Surrogate-model predictions for possibly hypothetical materials (not calculations)

formula & space group & functional & remark & result \\
\hline
K₃CaMg₂F₉ & P3̄m1 & ML-r²SCAN+U & - & ΔEf -3.6 eV/atom \\
Si₀.₈₁La₀.₁₉O₁.₃₆N₀.₃₆ glass & - & ML-r²SCAN+rVV10 & a learned potential made the glass & formation energy -2.7 eV/atom \\
(W,Ta)Ox-inserted amorphous SiO₂/HfO₂ (inserted cations: 50% W, 50% Ta) & - & ML-r²SCAN & a learned potential made the glass; this method failed a lab check; the HfO2 is largely crystalline & ΔVt -0.22 V \\
amorphous Zn61Pd39 oxide & - & ML-r²SCAN+rVV10 & a learned potential made the glass & density (d) 5.9 g/cm3 \\
NdCuOTe & P4/nmm & ML-r²SCAN & - & effective mass of electrons 0.9 mₑ \\
NbRhAl2 & P4/mmm & ML-r²SCAN & - & bare plasma frequency ωpl 4.7 eV \\
Ti₅Ta₄W₂ & P1̄ & ML-PBEsol + spin-orbit coupling & - & resistivity ρ at 300 K 83 μΩ cm \\
Cu₃Au(111)/ZrO2-terminated BaZrO₃(001) (cubic perovskite structure) & - & ML-r²SCAN+rVV10 & this method failed a lab check & work of separation (WoS) 1.0 J m⁻² \\